Crystal & Symmetry & Case & Functional & Remark & Result \\
\hline
Fe2P3O10Cl & C2 & - & ML-r²SCAN and HSE06 & - & clamped-ion dielectric permittivity ε(∞) 2.86 \\
NiCuO2 & C2/m & - & ML-r²SCAN+U and HSE06 & - & clamped-ion dielectric permittivity ε(∞) 5.48 \\
ReHf8Li3Si4 & P21 & - & ML-r²SCAN, from the Fermi surface & - & average plasma frequency 1.92 eV \\
ordered Li7YTe4.5S14.5 & P1 & (010) slab & ML-r²SCAN+rVV10 & - & ionization potential 5.58 eV \\
aluminum(001)–ζ-Fe2N-type dimolybdenum carbide (111) interface & - & - & ML-r²SCAN+rVV10 & this method failed a lab check & interfacial cleavage energy 3.31 J/m^2 \\
potassium(110)–zabuyelite-type lithium carbonate (001) interface & - & - & ML-r²SCAN+rVV10 with HSE06 band edges & - & electron barrier height 1.43 eV \\
BaPd5P2 & Immm & (011) surface & ML-RPBE & - & Cl adsorption energy (RPBE) -1.63 eV \\
Ga3AuNb12 & P-1 & - & ML-r2SCAN & - & plasma energy ħω_p 2.80 eV \\